Estimates, from a fitted model

For each compound: ML-estimated bandgap [eV]; ML-estimated volume per atom [Å³]; ML-estimated formation enthalpy [eV/atom]
Gd3BTeO9 4.36 12.35 -2.99
Cs0.99Rb0.01YTe3O8 (R-3) 3.41 17.79 -1.85
BaSiAs2O8 5.35 13.42 -2.30
Ir0.67S1.9Se0.1 1.51 16.79 -0.47
NaSmH2S2O9 7.02 11.93 -2.06
Ga5.75Ag0.25Te10Pb 0.94 31.6 -0.45
Ba0.03KFe0.97S2 1.29 25.1 -1.00
Sc0.608Al0.34Ga0.912In0.14O3 5.09 10.90 -2.94
Rb2SnMgSe4 2.32 30.9 -1.14
LaMgSiRhO6 2.50 11.48 -2.81
RbGa0.02Sb0.98S2 (C2/c) 2.03 30.3 -0.80
KSe 1.70 35.3 -1.10
Zn2.91Hg0.09PAsS3 1.93 20.7 -0.62
LiNbSeO6 (R3) 3.44 11.72 -1.88
KBaTmSi2O7 6.21 14.73 -3.34
Tm(KO)3 (P63/m) 4.02 19.94 -2.37
Ca2FeNbO6 2.05 11.67 -2.90
Fe0.1598ZrPt0.0102Se2 0.44 23.7 -1.42
Mg6Cd4Se11Cu 2.35 25.9 -1.06
CaCs6ZrTe3O15 3.94 18.90 -2.09
Dy1.4Y0.6O3 5.11 15.01 -3.90
CdY2O4 4.18 14.94 -3.18
VWO5 (P4/n) 1.69 13.23 -2.30
K2MgSn3S8 2.38 26.4 -0.94